Estimates, from a fitted model

# ML-estimated tensile modulus [GPa]
Fe₀.₄₇Ni₃.₅₃, 223
KO₁₂P₄Tb (P2₁/c), 69
Hf₀.₁₈Ti₀.₈₂C, 443
Mg₃Nd₂O₂₅Ta₆Zr₂, 191
C₈Li, 219
Sc₀.₃Yb₁.₇Si₂O₇, 191
Ta0.97V0.03C, 513
CCr₂S, 241